Approximate values: calculated results with some random noise added.

Evaluating the energy to transfer the dopant from the GaAs interior to the interface for carbon substituted for arsenic at the interface of Al0.5Ga0.5As grown on GaAs(001) (1.56×10¹⁴ per cm²) with approximate HSE06 gives -0.19 eV.
What does approximate HSE06 give for the energy to transfer the dopant from the Si0.5Ge0.5 interior to the interface of the Si0.5Ge0.5/Ge(001) heterojunction with an interfacial Ge or Si atom replaced by Te (1.55×10¹⁴ per cm²) (remark: the alloy is an ordered stand-in)? about 0.10 eV.
The approximate HSE06 value of the E(+1/+2) - E_VBM for a vacancy–magnesium defect pair (V_O–Mg_Al) in rhombohedral perovskite lanthanum aluminate is about 0.2 eV.
What does approximate HSE06 give for the binding energy of the complex (> 0 is attractive) for E_F at the VBM of a hydrogen–hydrogen defect pair (H_i–H_i) in 2H-tungsten diselenide? about -0.53 eV.
The approximate r²SCAN functional places the minimum computed energy of the pair at 4.76 Å relative to the pair at its shortest separation (total charge -3) for a zinc–gallium defect pair (Zn_Sn–Ga_Sn) in rutile tin dioxide at about -0.30 eV.
